Estimated by a model fitted to DFT

cubic GaSb(110) on a tetragonal Cu₂CdGeTe₄(110) substrate; surrogate r2SCAN+rVV10; W_sep: 0.74 J/m²
Pm-3m ErMg(100) on Cmc21 Ca3Ti2O7(100); surrogate r2SCAN+rVV10 (remark: this method failed a lab check: work of separation); W_sep: 2.11 J/m²
W(100) (Im-3m) on a hexagonal Zr(0001) substrate; surrogate r2SCAN+rVV10; W_sep: 5.35 J/m²
cubic PdSb₂(111) on a hexagonal Ti₂GaC(0001) substrate; surrogate r2SCAN+rVV10; W_sep: 3.44 J/m²